Predictions of a model fitted to DFT (not simulated directly):

Compound; Theory; Interface energy [J/m²]
diamond(111) covered by TiIr; ML-r2SCAN meta-GGA; 2.78
LaGe on AlGaN2(000-1); ML-r2SCAN meta-GGA; 1.00